Machine-learning estimates, not calculations

wurtzite ZnO, complex of Cd at a Zn site and substitutional S on the O sublattice | ML-predicted HSE06 (remark: shallow levels aren't counted) | energy of the +1/0 transition above the valence band top 0.54 eV
monoclinic ZrO2, nearest-neighbor pair of a Cr atom at an interstitial site and Sn in place of one Zr atom | estimated HSE06 (remark: shallow levels aren't counted) | transition level for +3/+2 relative to the VBM 1.91 eV
bixbyite In2O3 in Ia-3, Al at a site normally held by In and Sr occupying one In site side by side | ML-estimated HSE06 (remark: shallow levels aren't counted) | 0/-1 ionization level above the VBM 1.01 eV
sapphire (Al2O3), 1NN complex of one Ca atom in place of a host Al atom with an interstitial O atom | ML-predicted HSE06 (remark: shallow levels aren't counted) | +2/+1 level, VBM-referenced 0.36 eV
rutile SnO2 in P42/mnm, K occupying one Sn site immediately neighbouring the Br_O substitutional defect | ML-estimated HSE06 (remark: shallow levels aren't counted) | ε(+3/+2) − E_V 0.4 eV
β-Ga₂O₃ in C2/m, Ca atom occupying a Ga lattice site adjacent to the vanadium interstitial | ML-estimated hybrid DFT (HSE06) (remark: shallow levels aren't counted) | transition level above valence band (+1/0) 3.54 eV
SiGe, ordered as zinc blende (the real alloy is random), nearest-neighbour configuration of O occupying one Si site and the V_Si defect | ML-predicted HSE06 (remark: shallow levels aren't counted) | transition level above valence band (-1/-2) 0.96 eV
hexagonal La2O3, B on La's site next to Te on O's site | surrogate HSE06 (remark: shallow levels aren't counted) | transition level above valence band (+4/+2) 1.43 eV
rutile TiO2, complex of niobium substituting for titanium and interstitial copper | ML-estimated HSE06 (remark: shallow levels aren't counted) | +1/0 ionization level above the VBM 3.13 eV
α-quartz SiO2 in P3221, one Li atom in place of a host Si atom immediately neighbouring a single C atom replacing O | ML-predicted HSE06 (remark: shallow levels aren't counted) | transition level above valence band (-3/-5) 7.42 eV
wurtzite AlN, interstitial Li atom with substitutional Ca on the Al site as its nearest neighbour | estimated HSE06 (remark: shallow levels aren't counted) | thermodynamic +1/0 level above the valence band 0.63 eV
monoclinic HfO2, interstitial N with one Ba atom in place of a host Hf atom as its nearest neighbour | ML-HSE06 (remark: shallow levels aren't counted) | transition level above valence band (+1/0) 1.65 eV
2H-WS2 in P63/mmc, complex of a Be_W substitution and a Ge_W substitution | ML-HSE06 (remark: shallow levels aren't counted) | 0/-1 charge-state transition energy above the VBM 0.26 eV
zircon, ZrSiO4, one As atom in place of a host Si atom and the N_O substitutional defect side by side | surrogate HSE06 (remark: shallow levels aren't counted) | (+2/+1) level measured from the valence band maximum 1 eV
cuprite Cu2O, Cl in place of one O atom paired with substitutional Sn on the Cu sublattice | ML-estimated HSE06 (remark: shallow levels aren't counted) | energy of the +2/0 transition above the valence band top 0.39 eV
rock-salt MgO, Ti_Mg-C_i pair | ML-predicted HSE06 (remark: shallow levels aren't counted) | +4/+3 charge-state transition energy above the VBM 1.38 eV
BN in F-43m, Si_B-Y_B pair | estimated HSE06 (remark: shallow levels aren't counted) | energy of the +1/-1 transition above the valence band top 5.25 eV
4H-SiC, sodium atom occupying a silicon site next to a copper atom at an interstitial site | estimated HSE06 (remark: shallow levels aren't counted) | thermodynamic charge transition level (-1/-2) from the valence band 1.6 eV
alpha-CaF2, As_F-Na_i pair | ML-HSE06 (remark: shallow levels aren't counted) | ε(+2/+1) − E_V 3.21 eV
β-Si3N4, In on the Si sublattice in the first coordination shell of the Al-on-Si substitution | estimated HSE06 (remark: shallow levels aren't counted) | 0/-1 level relative to the VBM 0.61 eV
wurtzite GaN, interstitial Be atom immediately neighbouring an interstitial Be atom | estimated HSE06 (remark: shallow levels aren't counted) | transition level above valence band (+2/+1) 3.04 eV
diamond cubic Si in Fd-3m, Sn on Si's site next to interstitial vanadium (V, which isn't a vacancy) | estimated HSE06 (remark: shallow levels aren't counted) | transition level above valence band (+1/0) 1.02 eV
α-quartz GeO2, one S atom in place of a host O atom immediately neighbouring an empty Ge lattice site | surrogate HSE06 (remark: shallow levels aren't counted) | ε(+1/0) referenced to the valence band edge 2.85 eV
HfZrO4 in Pc, P on the Hf sublattice paired with substitutional Sr on the Zr site at nearest-neighbour distance, an ordered alloy | ML-predicted HSE06 (remark: shallow levels aren't counted) | transition level above valence band (-1/-3) 4.64 eV